Predictions of a model fitted to DFT for materials that may not exist (not first-principles results)

[ML-r2SCAN+U] monoclinic NiZn2TeO6 [C2/c], (22-1) slab: surface energy σ = 1.20 J m-2
[ML-HSE] orthorhombic PtMn2CaO6 [Pbcm], (110) slab, from the bulk band edges: VBM depth below vacuum = 5.97 eV
[ML-r²SCAN] Sn15GeS32 [R-3m], (02-21) surface: VBM depth below vacuum = 5.93 eV
[ML-r2SCAN+rVV10] Si0.55Ge0.21B0.12Y0.12Ox glass (remark: a learned potential made the glass): modulus of elasticity in tension = 59 GPa
[ML-r2SCAN+rVV10 with HSE06 band edges] Ga(010) on LiCl(110) (rock salt structure): φ_Bn = 4.01 eV
[ML-r2SCAN, from the Fermi surface] cubic Ni7Si [Fm-3m]: mean intraband plasma frequency = 4.13 eV
[ML-r2SCAN+rVV10] single-layer hafnium disulfide contacted by aluminum(110): energy per unit area to separate the interface into unrelaxed slabs = 0.73 J m-2
[ML-r2SCAN+rVV10 with HSE06 band edges] single-layer palladium disulfide contacted by platinum ditelluride (remark: this method failed a lab check): φ_Bn = 0.48 eV
[ML-HSE] orthorhombic Al4InAs5 [Imm2], (001) slab, from the bulk band edges: VBM depth below vacuum = 5.42 eV
[ML-r2SCAN+rVV10] ditantalum nitride (10-10) grown on hafnium triselenide (001) (remark: this method failed a lab check): ideal work of separation = 2.09 J m-2
[ML-r2SCAN with HSE06 band edges] Zr3Ir in contact with 3C-SiC(110) (remark: this method failed a lab check): φ_Bn = 0.45 eV
[ML-r2SCAN+rVV10] orthorhombic FeSc3 [Cmcm], (111) slab: vacuum work function = 3.24 eV
[ML-r2SCAN and r2SCAN+rVV10] C12H8F2N2 [P21/c]: total (electronic + ionic) dielectric constant = 3.87
[ML-r2SCAN and HSE06] tetragonal CdSiP2 (cadmium silicon diphosphide) [P-4m2]: electronic contribution to the dielectric constant = 9.2
[ML-r²SCAN] orthorhombic WAlN3 [Pmc21]: ΔH_f = -0.78 eV per atom
[an ML model of a dielectric-dependent hybrid + spin-orbit coupling] Pb0.5Ba0.5TiO3/AgSb0.75Nb0.25O3 heterostructure on a (001) BaHf0.25Ti0.75O3 substrate (remark: this method failed a lab check): valence-band offset (first layer minus the second layer) = 0.33 eV
[ML-r²SCAN] monoclinic NbAlBa4O8 [P21/c], (120) slab: VBM depth below vacuum = 3.77 eV
[ML-r2SCAN+U] triclinic SnCoO5P [P-1], (010) slab: surface energy σ = 0.51 J m-2
[ML-r²SCAN] rhombohedral Ga2Mg6O9 [R-3m]: electronic contribution to the dielectric constant = 3.17
[ML-r²SCAN] LaY2Au3 [Cmmm]: bulk modulus K = 85 GPa
[ML-r²SCAN] tetragonal Al4GeO8 [P-4m2], neutral vacant O site, O-rich: energy of formation = 5.14 eV
[ML-r²SCAN] Zn0.48Ta0.36Ga0.16Ox glass (remark: a learned potential made the glass): zero-frequency dielectric constant = 15.3
[ML-HSE] orthorhombic BaCsSb [Pnma], (001) slab, from the bulk band edges: VBM depth below vacuum = 2.41 eV
[ML-r2SCAN+rVV10 with HSE06 band edges] CuZn(110) on top of TiO2-terminated barium titanate (001) (cubic perovskite structure): φ_Bn = 0.04 eV
[ML-r2SCAN with HSE06 band edges] platinum dialuminide in contact with CdZnTe2(001) (remark: this method failed a lab check): φ_Bn = 0.69 eV
[ML-r²SCAN] a-ZrO2/Sb3Pd interface (remark: a learned potential made the glass; this method failed a lab check): effective work function (EWF) = 4.67 eV
[ML-r2SCAN+rVV10 with HSE06 band edges] magnesium oxide (100)/BaAgSb(10-10) interface: valence-band offset (film minus the substrate) = -3.43 eV
[ML-HSE06 + spin-orbit coupling] In0.5625Al0.3125Ga0.125As/In0.6875Al0.3125As on InP(001) (remark: this method failed a lab check): conduction-band offset (second layer minus the first layer) = -0.02 eV
[ML-r²SCAN] monoclinic CrTe16S7O56 [Cm]: predicted bandgap energy = 1.43 eV
[ML-r²SCAN] orthorhombic Sn4Cu4Ti3 [Immm]: ħω_p = 2.31 eV
[ML-r²SCAN] non-crystalline Co–Zr–Mg (62 at.% Co, 23 at.% Zr and 15 at.% Mg) (remark: a learned potential made the glass; the modulus is about 15% above a fully relaxed glass's): modulus of elasticity in tension = 104 GPa
[ML-r2SCAN+rVV10] rhombohedral Mg13Cu2Te14 [R3m], (01-18) slab: VBM depth below vacuum = 5.16 eV